Be<sub>3</sub>H<sub>20</sub>C<sub>20</sub>N<sub>17</sub>O<sub>7</sub> (P1, No. 1); ML-r²SCAN+rVV10; elastic stiffness C13: 13 GPa
Pd<sub>3</sub>Ge<sub>2</sub> (Cmcm, No. 63); ML-r²SCAN+rVV10; elastic stiffness C13: 122 GPa
NbRh<sub>3</sub> (Pmmn, No. 59); ML-r2SCAN; elastic stiffness C13: 183 GPa
Mo<sub>5</sub>P<sub>4</sub>Te<sub>2</sub> (R3m, No. 160); ML-r2SCAN; elastic stiffness C13: 49 GPa
KYZnSe3 (Cmcm); ML-r²SCAN+rVV10; elastic stiffness C13: 10 GPa
YbFAl (P-62m, No. 189); ML-r2SCAN; elastic stiffness C13: 48 GPa
Ba<sub>2</sub>Rh<sub>6</sub>SnB (R-3m, No. 166); ML-r2SCAN; elastic stiffness C13: 85 GPa
Zr<sub>22</sub>ScNi<sub>2</sub>P<sub>14</sub> (Amm2, No. 38); ML-r2SCAN; elastic stiffness C13: 85 GPa
La<sub>2</sub>CdIn<sub>5</sub> (P4/mmm, No. 123); ML-r2SCAN; elastic stiffness C13: 34 GPa
MgCo<sub>2</sub>V<sub>2</sub>O<sub>8</sub> (P6<sub>3</sub>/mcm, No. 193); ML-r²SCAN+U; elastic stiffness C13: 79 GPa
MgAg3B8Ir3Rh9 (P6/mmm); ML-r2SCAN; elastic stiffness C13: 138 GPa
BaCaZnSb2 (Cmc21); ML-r²SCAN+rVV10 and r²SCAN; elastic stiffness C13: 23 GPa
Ca<sub>2</sub>NbSi<sub>2</sub> (C2/m, No. 12); ML-r2SCAN; elastic stiffness C13: 35 GPa
Na<sub>2</sub>ZnNiO<sub>4</sub> (P4<sub>1</sub>22, No. 91); ML-r2SCAN; elastic stiffness C13: 83 GPa
Mg<sub>11</sub>Al<sub>2</sub>Ga<sub>13</sub>Pd<sub>2</sub> (P-1, No. 2); ML-r2SCAN; elastic stiffness C13: 45 GPa
ZrThH3 (Cmcm); ML-r2SCAN; elastic stiffness C13: 79 GPa
Hf<sub>7</sub>N<sub>8</sub> (P-1, No. 2); ML-r2SCAN; elastic stiffness C13: 142 GPa
NdSiGa<sub>4</sub> (Cmcm, No. 63); ML-r2SCAN; elastic stiffness C13: 57 GPa
Ta<sub>2</sub>Ga (Pnma, No. 62); ML-r2SCAN; elastic stiffness C13: 108 GPa
Sr<sub>4</sub>As<sub>2</sub>O (Cmce, No. 64); ML-r²SCAN+rVV10; elastic stiffness C13: 27 GPa
Ca2IrCuN (P4/mmm); ML-r2SCAN; elastic stiffness C13: 38 GPa
MgAu<sub>2</sub>ZnY (P3m1, No. 156); ML-r2SCAN; elastic stiffness C13: 65 GPa
RaMg<sub>2</sub>FeH<sub>8</sub> (P-3m1, No. 164); ML-r2SCAN; elastic stiffness C13: 24 GPa
Fe<sub>2</sub>CuSnGe<sub>2</sub> (C2/c, No. 15); ML-r2SCAN; elastic stiffness C13: 52 GPa
ZrAg<sub>9</sub>Sb<sub>2</sub> (P4/mmm, No. 123); ML-r2SCAN; elastic stiffness C13: 81 GPa
Mg<sub>4</sub>Ti<sub>2</sub>Ag<sub>9</sub>Pd<sub>9</sub> (P-1, No. 2); ML-r2SCAN; elastic stiffness C13: 84 GPa
Zr<sub>6</sub>MoIn<sub>2</sub> (C2/m, No. 12); ML-r2SCAN; elastic stiffness C13: 74 GPa
Li2MoO4 (C2/c); ML-r²SCAN+rVV10; elastic stiffness C13: 44 GPa
CoAu<sub>3</sub> (R-3m, No. 166); ML-r2SCAN; elastic stiffness C13: 120 GPa
CoAlS4 (P2/m); ML-r²SCAN+rVV10; elastic stiffness C13: 25 GPa
SrAu<sub>2</sub>GeS<sub>4</sub> (I222, No. 23); ML-r2SCAN; elastic stiffness C13: 33 GPa
H<sub>5</sub>Co (C2/m, No. 12); ML-r2SCAN; elastic stiffness C13: 16 GPa